All results below come from a machine-learned surrogate that estimates what the named method would give; none is a calculation or measurement. Some random noise has been added.

In this work, the bulk-to-interface transfer energy (dopant energy at the best interface site minus that in the semiconductor) for Zn substituting for Si at the junction of Pt3In and Si (110) (remark: an idealized interface) at the ML-predicted DFT (r2SCAN) level is -2.10 eV.
The entry for the W_i defect attached to a cluster of one Al substituted next to a vacancy in diamond-cubic Ge (Fd-3m) records the ML-predicted hybrid DFT (HSE06) incremental binding energy (separate cluster and interstitial minus the combined complex, all neutral) as about 2.7 eV.
Q: What is the ML-predicted DFT (r2SCAN) segregation energy (dopant energy at the best interface site minus that inside the semiconductor) for one Ni atom in an interstitial position located at the Si3Ge (001)/amorphous Al2O3 boundary (remark: an idealized interface; a learned potential made the glass)? A: -0.7 eV.
Entry for P on Sb's site next to interstitial B in zinc-blende GaSb (F-43m): ML-predicted hybrid DFT (HSE06) E$_b$ for neutral defects (> 0 is attractive) = about 1.7 eV.
Applied to C on N's site next to interstitial Zn in h-BN (P63/mmc), ML-predicted hybrid DFT (HSE06) gives the binding energy Eb for neutral defects (positive = bound) as about 4.9 eV.
The ML-predicted hybrid DFT (HSE06) result for the E_bind (isolated defects minus complex) for neutral defects of Cd on Si's site next to Cr on Si's site in zinc-blende SiGe (F-43m, an ordered alloy) is 0.30 eV.
Within the ML-predicted hybrid DFT (HSE06) approximation, the association energy for neutral pair from neutral constituents (positive means attraction) for the Mn_Sr-Ba_Ti associate in antiferrodistortive SrTiO3 takes the value 4.57 eV.
If ML-predicted hybrid DFT (HSE06) is used for the dopant-decorated vacancy MgV in diamond-cubic Ge (Fd-3m) after capturing an extra O atom between lattice sites (remark: all defects neutral), the resulting interstitial-to-cluster binding energy is 1.98 eV.
Estimated relaxed work of separation (impurity left on the energetically preferred surface) for the Pt (001)/Pd2Si (11-21) boundary decorated with 1.9 atoms/nm² of C (remark: this method has passed no lab check, and failed one on pairs that react) (ML-predicted r2SCAN+rVV10): 3.6 J m⁻².
Using ML-predicted DFT (r2SCAN), we find that the segregation energy (minimum dopant energy over interface sites minus its energy within the semiconductor) for substitutional Sb placed at the ScSi (CrB type)-on-SiGe (110) interface (remark: an idealized interface) is -1.6 eV.
This section concerns the SbZn2V complex in diamond cubic elemental silicon, whose total binding energy (energy released on assembling the neutral cluster from isolated neutral defects) in ML-predicted hybrid DFT (HSE06) is 5.5 eV.
For the W (110)/IrO2 (100) boundary decorated with 9.4e14 atoms/cm² of H (remark: this method has passed no lab check, and failed one on pairs that react), the relaxed adhesion energy (work per area to split the interface, minimized over which surface keeps the impurity) expected from ML-predicted r2SCAN+rVV10 is 3.88 J m⁻².
Property: relaxed work of separation; system: the interface between Ga (010) and NiSi2 (110) containing 7.8 atoms of B per square nanometre (remark: not checked against measurements); ML-predicted DFT (r2SCAN) value: 1.66 J m⁻².
For the NbGe2/Ge (110) heterointerface hosting interstitial Cr (remark: an idealized interface), the segregation energy per atom (most stable interface position minus a position inside the semiconductor) expected from ML-predicted DFT (r2SCAN) is -2.7 eV.
